# ML estimates (not simulated directly)

We ran ML-r2SCAN+rVV10 on NbO(110) deposited on SnS(100) (remark: this method failed a lab check) and found that its interfacial work of separation is 1.4 J/m2.
We ran an ML model of a dielectric-dependent hybrid+SOC on β-Al₀.₅In₀.₅GaO₃/β-Al₀.₅In₀.₂₅Ga₁.₂₅O₃, coherently strained to (001)-oriented β-In₀.₅Ga₁.₅O₃ (remark: this method failed a lab check) and found that its conduction-band offset (β-Al₀.₅In₀.₂₅Ga₁.₂₅O₃ minus β-Al₀.₅In₀.₅GaO₃) is 0.1 eV.
When amorphous Y68Lu27Si5 oxynitride with 50% N is calculated with ML-r2SCAN+rVV10 (remark: a learned potential made the glass), the density ρ is 6.2 g/cc.
We ran ML-r2SCAN+rVV10 with HSE06 band edges on the SrCO₃(101)/Na₂Te(110) interface and found that its valence-band offset (SrCO₃ minus Na₂Te) is -2.5 eV.